compound & symmetry & system & method & remark & transition level above valence band (+1/0) [eV] \\
\hline
ordered PbZr0.2Ti0.8O3 & Cmm2 & europium on the lead site & ML-r2SCAN with HSE06 band edges & further charges may be stable & 1.8 \\
Ag3K3As2 & R-3m & tellurium on the arsenic site & ML-r2SCAN+rVV10 with HSE06 band edges & further charges may be stable & 1.6 \\
Nd2NI3 & P-1 & vacant nitrogen site & ML-HSE06 & further charges may be stable; 4f levels left out & 2.8 \\
ordered In0.5Ga0.5N & I-42d & vacant nitrogen site & ML-r2SCAN with HSE06 band edges & further charges may be stable & 1.5 \\
Cu2SiSe3 & Cc & N on Cu's site & ML-HSE06 & further charges may be stable & 0.2 \\
GaSr2EuO4F & I4/mcm & vacant fluorine site & ML-r2SCAN with HSE06 band edges & further charges may be stable & 1.3 \\
AgLa3SiS7 & P63 & zirconium on the lanthanum site & ML-r2SCAN with HSE06 band edges & further charges may be stable & 2.1 \\
LiB13C2 & Imma & phosphorus on the carbon site & ML-r2SCAN with HSE06 band edges & further charges may be stable & 1.3 \\
Mn2Nb2BaO7F2 & P-1 & vacant fluorine site & ML-DD-RSH-CAM & further charges may be stable & 4.3 \\
Nd6MgHg2Se12 & P-3m1 & interstitial Nd & ML-DD-RSH-CAM & further charges may be stable; 4f levels left out & 1.9 \\
HfCa2O4 & P3 & nitrogen on the oxygen site & ML-HSE06 & further charges may be stable & 1.5 \\
VAl38N39 & Cm & vacant nitrogen site & ML-r2SCAN with HSE06 band edges & further charges may be stable & 2.7 \\